A fitted model's guesses for materials that may not exist (not calculations)

Within ML-r2SCAN + SOC, Ge2TeS6 in #20 is found to have a r2SCAN gap with the coupling of 1.73 eV. AlGaAu3 in #12 was studied in ML-r2SCAN meta-GGA, where its predicted band gap with spin-orbit coupling equals 0.00 eV.